Approximate values from a learned model for possibly hypothetical materials

InMnCa2S5 in Cmc21; ML-HSE06; estimated band gap: 0.59 eV
AsInN$_{4}$Zn$_{2}$ in No. 82; an ML model of an optimally tuned hybrid with spin-orbit coupling; estimated band gap: 2.19 eV
Ce$_{2}$Cl$_{5}$I in No. 6; ML-HSE06; estimated band gap: 4.16 eV
MgCd3TeSe3 in Cmc21; ML-HSE06; estimated band gap: 1.98 eV
Rb$_{2}$S$_{3}$Zr$_{2}$ in No. 166; ML-HSE06; estimated band gap: 0.00 eV
GeNa$_{4}$SnZn$_{2}$ in No. 44; ML-HSE06; estimated band gap: 0.00 eV
Gd2CdS4 in Fd-3m; ML-HSE06; estimated band gap: 1.99 eV
F$_{2}$Sr$_{2}$Te in No. 139; ML-HSE06; estimated band gap: 3.12 eV